A machine-learned model estimated all of the following values to approximate the stated functional; they are not calculations or measurements. Some random noise has been added.

In the case of the complex formed by a zirconium interstitial and a manganese interstitial (Zr_{i}–Mn_{i}) in Ge, the Eb for neutral pair from neutral constituents (positive = bound) from ML-predicted hybrid DFT (HSE06) is 1.8 eV.
As for an extra manganese atom between lattice sites at the SiGe(110) face beneath a layer of LaSi2 (remark: an idealized interface), the dopant segregation energy with ML-predicted DFT (r2SCAN) comes out at about -1.3 eV.
With ML-predicted DFT (r2SCAN), the interfacial segregation energy for the cobalt interstitial at the interface that SiGe(100) forms with Yb (fcc) (remark: an idealized interface) is -1.5 eV.
In the case of a Mn interstitial neighboring a Pd interstitial in α-Ge, the Eb (positive means attraction) for neutral pair from neutral constituents from ML-predicted hybrid DFT (HSE06) is 0.9 eV.
The ML-predicted hybrid DFT (HSE06) result for the binding energy Eb (energy cost of separating the pair) for neutral pair from neutral constituents of a P–Ti defect pair (P_O–Ti_In) in bixbyite indium sesquioxide (Ia-3) is 0.88 eV.
